Task: estimate the ML-r²SCAN result for the neutral Gd vacancy (VGd) in Fr₃Gd₂AtWO₁₀ in C2/c, #15 (Gd-rich).
Answer: total moment difference (final − initial) 4.8 μB

Task: estimate the ML-r²SCAN result for a neutral Mg vacancy in Mg3BeS4 in P-43m (Mg-rich).
Answer: total moment difference (final − initial) 1.3 μB

Task: estimate the ML-r²SCAN result for the neutral Sc vacancy (VSc) in ScGaO₃ in Pnma, #62 (Sc-rich).
Answer: total moment difference (final − initial) 1.4 μB

Q: What does ML-r²SCAN give for the neutral Y vacancy (VY) in Y₆TaO₁₂ in R3̄, #148 (Y-rich)?
A: The total moment difference (final − initial) is -2.3 μB.

Task: estimate the ML-r²SCAN result for the neutral Ca vacancy (VCa) in CaSSi in P2₁3, #198 (Ca-rich).
Answer: total moment difference (final − initial) 0.0 μB

Task: estimate the ML-r²SCAN result for the neutral Bi vacancy (VBi) in Nb₂ZnCr₂Bi in P6̄2m, #189 (Bi-rich).
Answer: total moment difference (final − initial) 0.2 μB

Q: What does ML-r²SCAN give for the neutral Se vacancy (VSe) in Sc₆SeO₁₂ in R3̄, #148 (Se-rich)?
A: The total moment difference (final − initial) is 0.0 μB.

Q: What does ML-r²SCAN give for the neutral As vacancy (VAs) in Rh₃Bi₂As₂ in C2/m, #12 (As-rich)?
A: The total moment difference (final − initial) is 0.0 μB.

Q: What does ML-r²SCAN give for the neutral Se vacancy (Vac_Se) in SiV₄Se₈ in Pc, #7 (Se-rich)?
A: The total moment difference (final − initial) is 1.4 μB.

Task: estimate the ML-r²SCAN+rVV10 result for the neutral Sb vacancy (VSb) in ordered GaSb₀.₇₅As₀.₂₅ in C2, #5 (Sb-rich).
Answer: total moment difference (final − initial) 0.9 μB

Task: estimate the ML-r²SCAN result for the neutral Ge vacancy (VGe) in Rb₆Ge₁₀O₂₃ in Amm2, #38 (Ge-rich).
Answer: total moment difference (final − initial) 0.0 μB

Q: What does ML-r²SCAN+rVV10 give for the neutral Mg vacancy (VMg) in MgMn₄ in C2/c, #15 (Mg-rich)?
A: The total moment difference (final − initial) is 0.3 μB.